| compound | symmetry | case | method | result |
|---|---|---|---|---|
| Ce3FO12Se4 | P63, #173 | - | ML-r2SCAN | valence-band hole effective mass 48 m_0 |
| Rb2Zr(PO4)2 | Pnma | - | ML-r2SCAN | valence-band hole effective mass 11.9 m_0 |
| C16N5Si16ThY | C2/m, #12 | carriers: holes | ML-HSE06 with spin-orbit coupling where it matters, averaged at 300 K, over all directions | direction-averaged hole mass from HSE06 1.20 m_0 |
| Al2Cs2OSe3 | P-1, #2 | - | ML-r2SCAN | valence-band hole effective mass 3.5 m_0 |
| Br2Cl3H3K2Mg3 | C2/c, #15 | - | ML-r²SCAN+U+rVV10 | valence-band hole effective mass 3.6 m_0 |
| Na2TaNbO4 | P-3m1 | - | ML-r2SCAN | valence-band hole effective mass 0.71 m_0 |
| Cs3La4Nd2O18Ta3 | C2/c, #15 | - | ML-r2SCAN | valence-band hole effective mass 7.3 m_0 |
| Ga2MnO8Te | F-43m, #216 | - | ML-r²SCAN+U | valence-band hole effective mass 3.18 m_0 |